* cubic scandium silver bismuth sulfide Sc5Ag2Bi5S16 [F-43m, no. 216]: ML-r2SCAN shifted to the HSE06 gap + SOC predicted absorption onset energy minus bandgap 0.175 eV